Estimates, from a fitted model

For each compound: ML-estimated band gap [electron-volts]; ML-estimated thermal conductivity λ [W/(m K)]; ML-estimated melting point [K]
CsTeCu₂S₆ | 1.82 0.77 798
MgAl₂Se₄ | 3.46 2.54 1368
Na₃TlCl₆ | 3.33 0.89 665
I4̄2m ZnIn₂Se₃.₄₂Te₀.₅₈ | 1.68 2.04 1289
Cmmm SrBa₀.₂₅Ca₂.₇₅Te₄ | 3.31 2.53 1875
Rb₂PtBa₄Br₂N₄ | 1.18 0.92 1105
AgB₃P₂S₁₀ | 2.77 2.01 785
CsDySe₂ | 2.99 1.60 1726
CaN₂S₂ | 2.50 3.37 779
Ag₈AsI₆ | 1.59 0.189 787
LuZnSbO | 0.98 2.22 1692
P2₁/m LaEr₃S₁.₈Se₄.₂ | 1.85 1.24 1773
KYZnSe₃ | 2.54 1.41 1391
MnO6SeZn | 2.38 3.38 1065
Cs₃Cd₂In₃S₈ | 3.04 0.96 1186
C2/m Ca2Sn3O7.76S0.24 | 3.78 3.56 1975
NdLu₂Mn₅H₃O₁₃ | 1.53 2.17 1628
BaMgS2 | 3.83 1.81 1766
EuHg₂P₂ | 0.71 2.37 1042
P6₃/mmc Rb₂.₃Cs₀.₇N | 0.91 0.80 579
KCs₂InCl₆ | 4.83 0.73 994
GaBi₂Se₄Br | 1.14 0.55 971
Tl₁.₉V₀.₁Mg₃O₄ | 2.77 2.80 1466
PrAl4As12 | 0.92 1.83 1212
Cr₀.₂Sm₀.₈N₂ | 1.04 4.96 1757
HfRb₄Se₄ | 2.84 0.68 1133
Ba₃LaScS₆ | 2.63 0.83 1872
FeTb(SeO₃)₃ | 2.63 1.91 1008
Al1.5Rh0.5S3 | 2.06 2.79 1409
Na2V4HgO12 | 2.55 1.50 958
P2₁/c KAlS₃ | 3.06 1.25 827
K(ReSe₂)₂ | 0.70 1.83 1250